If I recall correctly, Pt5TlMg has an ML-estimated compressional wave velocity of 3.9 km/s.